Calculated results with some random noise added

| Compound | Case | Theory | Remark | Result |
|---|---|---|---|---|
| Hf0.5Zr0.5O2 in hafnia's polar orthorhombic form, with Hf and Zr in alternate (001) planes | La_Hf-Ta_Hf pair | approximate HSE06 | some electrons of La_Hf–Ta_Hf(-3) may be the host's own | binding energy associated with La_Hf(-1) + Ta_Hf(-2) → La_Hf–Ta_Hf(-3) 0.06 eV |
| c-Si | Al_Si-F_i pair | approximate HSE06 | - | binding energy (positive if they attract) (between neutral defects) 2.57 eV |